The following values are all machine-learning estimates of the named functional's results, rather than calculations or measurements. Some random noise has been added.

Question: For Mg substituting for Si sitting between the Cr (bcc) film and the SiGe(100) surface (remark: an idealized interface), what is the bulk-to-interface transfer energy (dopant energy at the best interface site minus that in the semiconductor) in ML-predicted DFT (r2SCAN)? Answer: -1.6 eV.
The ML-predicted hybrid DFT (HSE06) value of the binding energy (positive if they attract) (between neutral defects) for a vacancy–Sb defect pair (V(Zr)–Sb(Hf)) in ordered Hf0.5Zr0.5O2 (Pc, long-range-ordered alloy) is 4.3 eV.
The work of separation for TiN(001) bonded to baddeleyite-type HfO2(111) with F at an areal density of 4.1 nm^-2 in between (remark: this method failed a lab check: a work of adhesion's change between two substrates), according to ML-predicted r2SCAN+rVV10, is 1.54 J/m².
At the ML-predicted hybrid DFT (HSE06) level, the interstitial binding energy (relative to the existing neutral cluster and a distant neutral interstitial, positive if bound) for a vacancy whose nearest neighbours include four Se in Si after capturing the Na_i defect is about 2.3 eV.
This section concerns Cr(110) on NiGe(011) with B at a coverage of 0.58 ML trapped beneath the film (remark: not checked against measurements), whose relaxed separation work (lower of the values for leaving the impurity on the film or on the substrate) in ML-predicted DFT (r2SCAN) is about 3.2 J/m².
Here the association energy (neutral defects, positive if bound) for interstitial Ru next to interstitial vanadium in diamond cubic Si (Fd-3m) is given by ML-predicted hybrid DFT (HSE06) as 1.33 eV.
For the association energy (positive means attraction) for neutral defects of a complex of Au in an interstitial position and B in an interstitial position (Au(i)–B(i)) in zircon-type hafnium silicate, ML-predicted hybrid DFT (HSE06) yields 3.2 eV.
The value we adopt for the ML-predicted DFT (r2SCAN) interfacial dopant segregation energy of a single S atom replacing Si at the interface of Si(111) with an overlayer of YGe (remark: an idealized interface) is -1.84 eV.
For the binding energy for neutral pair from neutral constituents (positive if bound) for the Nb–C complex (Nb_Ge–C_i) in zinc blende SiGe (ordered arrangement of the alloy atoms), the ML-predicted hybrid DFT (HSE06) value is 2.9 eV.
For the Sn(100)/RuB2(210) interface after the addition of 1.3e15 atoms/cm² of Cl (remark: this method has passed no lab check, and failed one on pairs that react), ML-predicted r2SCAN+rVV10 gives the separation energy per unit area (after relaxation, impurity kept on the side that minimizes the energy) as about 1.2 J/m².
The solute segregation energy (energy with the dopant at its preferred interface site less that with it in the semiconductor) for the Se-on-Si substitution at the boundary between SiGe(100) and a film of V2Ga5 (remark: an idealized interface), according to ML-predicted DFT (r2SCAN), is -1.47 eV.
We consider a S–Be defect pair (S_i–Be_Zn) in cubic ZnS, for which the ML-predicted hybrid DFT (HSE06) association energy for neutral defects (positive = bound) is 0.8 eV.
If ML-predicted r2SCAN+rVV10 is used for an overlayer of Au(111) on NiGe(011) with an amount of S equivalent to 0.60 ML at the buried interface (remark: this method has passed no lab check, and failed one on pairs that react), the resulting relaxed film-substrate work of separation is about 0.7 J/m².
The ML-predicted hybrid DFT (HSE06) functional places the E<sub>bind</sub> for neutral defects (positive if bound) for a complex of a H substitutional on O and interstitial Pd in quartz-type GeO<sub>2</sub> at 3.9 eV.
Within the ML-predicted DFT (r2SCAN) approximation, the relaxed work of adhesion for an interface holding N at a coverage of 1.17 ML between Sn(100) and CoSi2(110) (remark: not checked against measurements) takes the value about 0.2 J/m².
